Machine-learning estimates for materials that may not exist (not first-principles results).

ML-DFT (r2SCAN) run on BrC13Ca11O3 (space group P2_1) finished: r²SCAN bandgap excluding SOC = 0.55 eV
ML-DFT (r2SCAN) run on Rb2S4ZnZr (space group Fddd) finished: r²SCAN bandgap excluding SOC = 3.25 eV
ML-DFT (r2SCAN) run on Br17Cs2Rb7Tl2Y2 (space group R3m) finished: r²SCAN bandgap excluding SOC = 4.25 eV
ML-DFT (r2SCAN) run on P2S6TlY (space group P-1) finished: r²SCAN bandgap excluding SOC = 2.51 eV
ML-DFT (r2SCAN) run on Br6Li2Se (space group P-31m) finished: r²SCAN bandgap excluding SOC = 2.42 eV
ML-DFT (r2SCAN) run on C5Li10N2O6 (space group P21) finished: r²SCAN bandgap excluding SOC = 3.75 eV
ML-DFT (r2SCAN) run on C12H19BrO7 (space group P2_1) finished: r²SCAN bandgap excluding SOC = 4.89 eV
ML-DFT (r2SCAN) run on Cl2In2O5Sb2 (space group P-1) finished: r²SCAN bandgap excluding SOC = 3.12 eV
ML-DFT (r2SCAN) run on F8GaLi5 (space group I-4) finished: r²SCAN bandgap excluding SOC = 7.60 eV
ML-DFT (r2SCAN) run on B2O7Rb2Y2 (space group P2_1/c) finished: r²SCAN bandgap excluding SOC = 4.86 eV
ML-DFT (r2SCAN) run on KLi2Mg2H7 (space group I4/mmm) finished: r²SCAN bandgap excluding SOC = 3.90 eV
ML-DFT (r2SCAN) run on C18H18Br2O (space group P-1) finished: r²SCAN bandgap excluding SOC = 3.28 eV
ML-DFT (r2SCAN) run on LiAl(NO4)F (space group P-1) finished: r²SCAN bandgap excluding SOC = 4.48 eV
ML-DFT (r2SCAN) run on Ba3Ca2S6Sr (space group C2/m) finished: r²SCAN bandgap excluding SOC = 2.52 eV
ML-DFT (r2SCAN) run on I6InO18Rb3 (space group P-1) finished: r²SCAN bandgap excluding SOC = 3.68 eV
ML-DFT (r2SCAN) run on Y3CoO6 (space group Cmc21) finished: r²SCAN bandgap excluding SOC = 1.37 eV
ML-DFT (r2SCAN) run on AgHgO4P (space group Fdd2) finished: r²SCAN bandgap excluding SOC = 0.85 eV
ML-DFT (r2SCAN) run on C2CaN4Zn (space group Cmcm) finished: r²SCAN bandgap excluding SOC = 3.58 eV
ML-DFT (r2SCAN) run on HgSe4SiTl2 (space group I-42m) finished: r²SCAN bandgap excluding SOC = 0.88 eV
ML-DFT (r2SCAN) run on AcF7Sn (space group P2_1) finished: r²SCAN bandgap excluding SOC = 6.11 eV
ML-DFT (r2SCAN) run on Cl8Rb2SrZr (space group P-1) finished: r²SCAN bandgap excluding SOC = 3.86 eV
ML-DFT (r2SCAN) run on As3Se3Tl5 (space group Pmm2) finished: r²SCAN bandgap excluding SOC = 0.17 eV
ML-DFT (r2SCAN) run on Ca2Cl5Rb (space group Immm) finished: r²SCAN bandgap excluding SOC = 5.36 eV
ML-DFT (r2SCAN) run on CN2Tl2 (space group P-1) finished: r²SCAN bandgap excluding SOC = 1.77 eV